Machine-learning estimates for possibly hypothetical materials (not first-principles results)

When CrNdO$_6$S [P$\bar{3}$1c, no. 163] is calculated with ML-r2SCAN+U, the DOS effective mass m$_d$* of the conduction band is 5.4 mₑ. We ran ML-r2SCAN+rVV10 on Ba$_3$Bi$_2$S$_4$Se$_2$ [R$\bar{3}$m, no. 166] and found that its DOS effective mass m$_d$* of the conduction band is 0.43 mₑ. We ran ML-r2SCAN+rVV10 on C14H12Cl2N2O2Os [C2/c] and found that its DOS effective mass m$_d$* of the conduction band is 8.0 mₑ. When BaO$_8$PdS$_2$ [C2/m, no. 12] is calculated with ML-r2SCAN, the DOS effective mass m$_d$* of the conduction band is 10.2 mₑ. We ran ML-r2SCAN+rVV10 on C$_{14}$H$_{18}$Cl$_2$TeS [C2/m, no. 12] and found that its DOS effective mass m$_d$* of the conduction band is 5.6 mₑ. We ran ML-r2SCAN on F$_6$FrNaRh [Pm, no. 6] and found that its DOS effective mass m$_d$* of the conduction band is 14.5 mₑ. When Sn14H14FN3O [P-1] is calculated with ML-r2SCAN+rVV10, the DOS effective mass m$_d$* of the conduction band is 1.25 mₑ. We ran ML-r2SCAN+rVV10 on C$_{34}$H$_{28}$O$_2$ [P$\bar{1}$, no. 2] and found that its DOS effective mass m$_d$* of the conduction band is 6.1 mₑ. We ran ML-r2SCAN on As$_4$Ca$_6$O$_{17}$Sr [R$\bar{3}$m, no. 166] and found that its DOS effective mass m$_d$* of the conduction band is 0.48 mₑ. When CoNp2O8 [C2/m] is calculated with ML-r2SCAN, the DOS effective mass m$_d$* of the conduction band is 8.1 mₑ. When AsGeLaO$_4$S$_2$ [P2$_1$/c, no. 14] is calculated with ML-r2SCAN, the DOS effective mass m$_d$* of the conduction band is 2.57 mₑ. When B$_5$Ba$_2$FS$_9$ [Pnn2, no. 34] is calculated with ML-r2SCAN, the DOS effective mass m$_d$* of the conduction band is 2.17 mₑ.